Learned estimates of DFT results (not simulated directly)

Calculations on CdBe₃S₄(110) surface (space group Pmn2₁, orthorhombic) with ML-r2SCAN yield a surface energy γ of 0.48 J/m2. With ML-r2SCAN, we obtain for Ta₂Co₂SiGe(100) surface (space group P4̄m2, tetragonal) a surface energy γ of 2.87 J/m2. Calculations on Pm₄NbWC₄(111) surface (space group Fmm2, orthorhombic) with ML-r2SCAN yield a surface energy γ of 1.34 J/m2. With ML-r2SCAN+rVV10, we obtain for InGe₂Se(201) surface (space group P4/mmm, tetragonal) a surface energy γ of 0.47 J/m2.